{"compound": "barium silver tin selenide Ba6Ag2SnSe3", "space_group": "C2/m", "method": "ML-DFT-HSE06", "estimated band gap E_g [eV]": 0.03}
{"compound": "Nb5Se4(110) covered by Ru(0001)", "method": "ML-r2SCAN+rVV10", "remark": "this method failed a lab check", "work of separation per unit area [J m⁻²]": 2.45}
{"compound": "Ag2VSbO6", "space_group": "P-1", "system": "(30-1) surface", "method": "ML-DFT-r2SCAN", "valence band maximum below the vacuum level [eV]": 6.48}
{"compound": "niobium tantalum oxide NbTaO5", "space_group": "Pnma", "system": "(210) surface, from the bulk band edges", "method": "ML-DFT-r2SCAN", "valence band maximum below the vacuum level [eV]": 8.40}
{"compound": "65.3B2O3·19.8MgO·14.9HfO2 glass", "method": "ML-r2SCAN+rVV10", "remark": "a learned potential made the glass", "formation energy per atom (E_form) [eV per atom]": -2.73}
{"compound": "Pt2Si deposited on β-Ga2O3(-201)", "method": "ML-r2SCAN with HSE06 band edges", "remark": "this method failed a lab check", "E_c − E_F at the interface [eV]": 0.17}
{"compound": "Sr0.5Ca0.5Zr0.5Ti0.5O3/Ca0.5Pb0.5Sn0.75Ge0.25O3 on KTaO3(001)", "method": "an ML model of a dielectric-dependent hybrid with spin–orbit coupling", "remark": "this method failed a lab check", "VBO (Sr0.5Ca0.5Zr0.5Ti0.5O3 − Ca0.5Pb0.5Sn0.75Ge0.25O3) [eV]": -1.03}
{"compound": "film of V2AlC(0001) on LaCuO2(01-12)", "method": "ML-r2SCAN+rVV10 with HSE06 band edges", "remark": "this method failed a lab check", "E_c − E_F at the interface [eV]": 1.24}
{"compound": "P41212 SiO2(001) on P21/c Pb2O3(10-1)", "method": "ML-r2SCAN+rVV10 with HSE06 band edges", "VBO (SiO2 − Pb2O3) [eV]": -1.93}
{"compound": "amorphous C40Hf35N13Sr12 at 2.286 g/cm³", "method": "ML-DFT-r2SCAN", "remark": "a learned potential made the glass", "DC dielectric constant": 14.9}
{"compound": "InAs1−xSbx (x = 0.375)/GaAs1−xSbx (x = 0.875) on CdSe0.6875Te0.3125(110)", "method": "ML-HSE06 with spin–orbit coupling", "remark": "this method failed a lab check", "VBO (InAs0.625Sb0.375 − GaAs0.125Sb0.875) [eV]": -0.28}
{"compound": "mercury aluminum sulfide HgAl2S4", "space_group": "P-42c", "method": "ML-r2SCAN+rVV10", "m_h* [m₀]": 1.47}
{"compound": "Ti2NbO5", "space_group": "Pca21", "system": "(100) surface, from the bulk band edges", "method": "ML-DFT-HSE06", "valence band maximum below the vacuum level [eV]": 4.46}
{"compound": "I4/mmm Cs2HgO2(110) on P63/mmc MoSe2(0001)", "method": "ML-r2SCAN+rVV10 with HSE06 band edges", "VBO (Cs2HgO2 − MoSe2) [eV]": 0.13}
{"compound": "Mn3Al3BPt6Rh4", "space_group": "Cm", "method": "ML-DFT-r2SCAN", "formation energy [eV per atom]": -0.72}
{"compound": "NiTe2/ML SnS junction", "method": "ML-r2SCAN+rVV10", "rigid work of separation [J m⁻²]": 0.40}
{"compound": "Pmc21 AlGaN2(010) [wurtzite (10-10)] on Pnma Ca2Sn(101)", "method": "ML-r2SCAN+rVV10 with HSE06 band edges", "VBO (AlGaN2 − Ca2Sn) [eV]": -2.54}
{"compound": "La3Ti3Al8In6", "space_group": "Imm2", "system": "(110) surface", "method": "ML-DFT-r2SCAN", "surface energy per unit area [J m⁻²]": 1.10}
{"compound": "Ca2AtBr3", "space_group": "R-3m", "method": "ML-r2SCAN+rVV10", "m_h* [m₀]": 1.24}
{"compound": "BaCuScTe2Se", "space_group": "Cmcm", "system": "Ba-site Y, in the growth that favours it most", "method": "ML-r2SCAN+rVV10 with HSE06 band edges", "remark": "further charges may be stable", "formation energy (E_F = E_g/2) [eV]": 1.00}
{"compound": "yttrium aluminum oxide Y2Al4O9", "space_group": "Pbam", "system": "(Al_Y + Y_Al) defect complex, charge: 0", "method": "ML-DFT-r2SCAN", "formation energy of a close antisite pair [eV]": 2.97}
{"compound": "AuIn32As7P24", "space_group": "Cmm2", "system": "P-site C", "method": "ML-DD-RSH-CAM", "remark": "further charges may be stable", "ε(+/0) − E_v [eV]": 0.01}
{"compound": "As2O2(SeO4)", "space_group": "Cmc2_1", "method": "ML-DFT-r2SCAN", "ε_s": 9.6}
{"compound": "YNi6Si6", "space_group": "P4/nbm", "method": "ML-DFT-r2SCAN", "plasma energy ħω_p [eV]": 3.10}